Machine-learning estimates, not calculations

Calculations on In on Ga's site next to Nb on Ga's site in wurtzite GaN with estimated HSE06 yield a binding energy (positive if they attract) (In_Ga(0) + Nb_Ga(0) → In_Ga–Nb_Ga(0)) of 0.08 eV.
With ML-estimated HSE06, we obtain for Ba on Hf's site next to interstitial Ni in monoclinic HfO2 a fixed-charge binding energy (q = -1) of 0.92 eV.
Calculations on the nearest-neighbour configuration of one Lu atom in place of a host Si atom and an extra Na atom between lattice sites in α-quartz SiO2 with estimated HSE06 yield a complex binding energy with E_F at the conduction band's bottom of 0.15 eV.